Surrogate-model predictions

ML-estimated r2SCAN+rVV10 predicts that trigonal Sb2Te (0001)/A15 Nb3Te (100) has an interface separation energy of 2.2 J/m^2.

ML-estimated r2SCAN+rVV10 predicts that tetragonal Zr3Te (110)/cubic Co2MnGa (110) has an interface separation energy of 4 J/m^2.

ML-estimated r2SCAN+rVV10 predicts that hexagonal LaGa2 (0001)/cubic YSb (100) has an interface separation energy of 1.4 J/m^2.

ML-estimated r2SCAN+rVV10 gives P63/mmc Ta2GaC(0001) on Pm-3m CoAl(111) an interface separation energy of 5.3 J/m^2.

ML-estimated r2SCAN+rVV10 predicts that Cmc21 MoP2(010) on Pnnm RuAs2(010) (remark: this method failed a lab check: work of separation) has an interface separation energy of 1.5 J/m^2.

ML-estimated r2SCAN+rVV10 gives hexagonal Co (0001)/orthorhombic Pd2B (110) an interface separation energy of 2.9 J/m^2.

ML-estimated r2SCAN+rVV10 predicts that Pbcn W2C(101) on I4/mcm KN3(100) (remark: this method failed a lab check: work of separation) has an interface separation energy of 1.2 J/m^2.

ML-estimated r2SCAN+rVV10 predicts that cubic V3Sb (100)/NaCl-type NaH (100) (remark: this method failed a lab check: work of separation) has an interface separation energy of 1 J/m^2.

ML-estimated r2SCAN+rVV10 gives cubic ScAl3 (100)/tetragonal PdHg (101) an interface separation energy of 2.8 J/m^2.

ML-estimated r2SCAN+rVV10 gives CuPd(110) on In2O3(11−20) (corundum structure) (remark: this method failed a lab check: a work of adhesion's change between two substrates) a work of interfacial separation per unit area of 1.5 J/m^2.

ML-estimated r2SCAN+rVV10 gives ZrSi2-type HfGe2 (001)/TaN (10-10) (P-6m2) an interface separation energy of 1.7 J/m^2.

ML-estimated r2SCAN+rVV10 gives fcc Pd (110)/rhombohedral SbI3 (01-12) (remark: this method failed a lab check: work of separation) an interface separation energy of 2.1 J/m^2.

ML-estimated r2SCAN+rVV10 gives tetragonal Ti5Te4 (110)/rhombohedral Bi4Se3 (0001) an interface separation energy of 0.5 J/m^2.

ML-estimated r2SCAN+rVV10 gives I4/mmm NbPd3(112) on P63/mmc La(0001) an interface separation energy of 3 J/m^2.

ML-estimated r2SCAN+rVV10 gives cubic CdTe (110)/trigonal CaIr2P2 (10-10) an interface separation energy of 1 J/m^2.

ML-estimated r2SCAN+rVV10 predicts that P42/mnm IrO2(110) on R-3m Bi2Te2S(0001) (remark: this method failed a lab check: work of separation) has an interface separation energy of 0.6 J/m^2.

ML-estimated r2SCAN+rVV10 predicts that cubic LaCd (110)/cubic CaF2 (110) (remark: this method failed a lab check: work of separation) has an interface separation energy of 1.4 J/m^2.

ML-estimated r2SCAN+rVV10 gives A15 Nb3Au (100)/face-centered cubic Ni (111) an interface separation energy of 4.1 J/m^2.

ML-estimated r2SCAN+rVV10 gives trigonal SiO2 (01-11)/orthorhombic Ag2BaSnSe4 (001) an interface separation energy of 0.6 J/m^2.

ML-estimated r2SCAN+rVV10 gives orthorhombic TaNi3 (010)/tetragonal Ca4As2O (101) (remark: this method failed a lab check: work of separation) an interface separation energy of 2.3 J/m^2.

ML-estimated r2SCAN+rVV10 gives orthorhombic ScGe (001)/D022 NbGa3 (112) an interface separation energy of 2.2 J/m^2.

ML-estimated r2SCAN+rVV10 predicts that tetragonal VNi3 (001)/tetragonal PrOCl (001) (remark: this method failed a lab check: work of separation) has an interface separation energy of 0.8 J/m^2.

ML-estimated r2SCAN+rVV10 gives the Ta-ended TaB2 (0001) (aluminium diboride type)/Ba (110) interface (remark: this method has passed no lab check, and failed one on pairs that react) a work of interfacial separation per unit area of 1.8 J/m^2.

ML-estimated r2SCAN+rVV10 predicts that orthorhombic Pd7Se4 (110)/hexagonal K3Bi (10-10) (remark: this method failed a lab check: work of separation) has an interface separation energy of 1.1 J/m^2.

ML-estimated r2SCAN+rVV10 gives monoclinic Sr2Ru3O10 (100)/tetragonal LaCuOS (001) (remark: this method failed a lab check: work of separation) an interface separation energy of 1.1 J/m^2.

ML-estimated r2SCAN+rVV10 predicts that body-centered tetragonal In (101)/cubic LiI (100) (remark: this method failed a lab check: work of separation) has an interface separation energy of 0.3 J/m^2.

ML-estimated r2SCAN+rVV10 predicts that hexagonal NbSi2 (10-10)/tetragonal Mo5Si3 (100) has an interface separation energy of 4.4 J/m^2.

ML-estimated r2SCAN+rVV10 predicts that cubic SrTl (100)/cubic LaPt2 (110) has an interface separation energy of 2.2 J/m^2.

ML-estimated r2SCAN+rVV10 gives α-Al (110)/cubic Ar (100) (remark: this method failed a lab check: work of separation) an interface separation energy of 0.2 J/m^2.

ML-estimated r2SCAN+rVV10 predicts that the MoB2 (01−12) (rhombohedral MoB2 type)/Pt3Sn (111) interface (remark: this method has passed no lab check, and failed one on pairs that react) has a work of interfacial separation per unit area of 3.4 J/m^2.

ML-estimated r2SCAN+rVV10 gives cubic Fe4N (100)/cubic LaSe (100) an interface separation energy of 1.9 J/m^2.

ML-estimated r2SCAN+rVV10 predicts that Pm-3m PrMg(100) on P63/mmc Tm(10-10) has an interface separation energy of 1.9 J/m^2.